Machine-learning estimates for real and hypothetical materials:

| formula | theory | remark | estimated Tauc gap [eV] |
|---|---|---|---|
| amorphous Si44Al29B16Ca11 oxynitride with 71% N | ML-r2SCAN with HSE06's shift | a learned potential made the glass; this method failed a lab check | 4.6 |